At the ML-r2SCAN with HSE06 band edges level, O vacancy in Cs3Y4W6I3O33 (Pccn) (remark: further charges may be stable) shows an ε(+1/0) − Ev of 2.32 eV.